{"compound": "La₃GdSn₄O₁₄", "space_group": "R3̄m", "method": "ML-DFT (r2SCAN)", "cohesion energy [eV atom⁻¹]": 5.9}
{"compound": "CH2Te", "space_group": "R3m", "method": "ML-r2SCAN shifted to the HSE06 gap", "optical absorption edge at 10 μm⁻¹ (direct transitions only) [eV]": 2.7}
{"compound": "CuAu₃Ga₄Al₄", "space_group": "P4̄3m", "method": "ML-DFT (r2SCAN)", "remark": "probably metallic, and in good metals electrons carry most of the heat", "κ_min [W/m·K]": 0.67}
{"compound": "Ba₅Nb₄WO₁₈", "space_group": "C2", "method": "ML-DFT (r2SCAN)", "net magnetization [μB/atom]": 0.00}
{"compound": "Ir₂CoGa", "space_group": "P4/mmm", "method": "ML-DFT (r2SCAN)", "volume [Å3/atom]": 13}
{"compound": "SrIr₂Ga₂", "space_group": "P6̄m2", "method": "ML-DFT (r2SCAN)", "total density of states (TDOS) at EF [per eV per atom]": 0.34}
{"compound": "Sr2NiWO6", "space_group": "P-1", "system": "(1-10) surface", "method": "ML-r2SCAN+U", "estimated surface gap [eV]": 2.5}
{"compound": "Zr₂IrSn", "space_group": "F4̄3m", "method": "ML-DFT (r2SCAN)", "net magnetization [μB/atom]": 0.28}
{"compound": "LiBaScF₆", "space_group": "P3̄1c", "method": "ML-r2SCAN shifted to the HSE06 gap", "static electronic birefringence": 0.005}
{"compound": "InIr₃Ga₂", "space_group": "P3̄m1", "method": "ML-DFT (r2SCAN)", "ν": 0.38}
{"compound": "Zn₃SeS₂", "space_group": "Fdd2", "method": "ML-r2SCAN+rVV10", "electron effective mass mn* (density of states) [m_0]": 0.18}
{"compound": "La₂SiGeO₇", "space_group": "Cm", "method": "ML-DFT (r2SCAN)", "phonon free energy at 200 K [meV per atom]": 60}
{"compound": "CaB₂C", "space_group": "P4₂/mbc", "method": "ML-DFT (r2SCAN)", "total density of states (TDOS) at EF [per eV per atom]": 0.16}
{"compound": "La2ZrN", "space_group": "Immm", "method": "ML-DFT (r2SCAN)", "absorptive part of the interband relative permittivity at 1 eV": 31}
{"compound": "MgRh₃Pt₂", "space_group": "P3̄m1", "method": "ML-DFT (r2SCAN)", "absorptive part of the interband relative permittivity at 0.75 eV": 99}
{"compound": "C₂₈H₁₈Eu₂Lu₄O₁₆S₂", "space_group": "P1̄", "method": "ML-r2SCAN+rVV10", "stiffness matrix element C12 [GPa]": 25}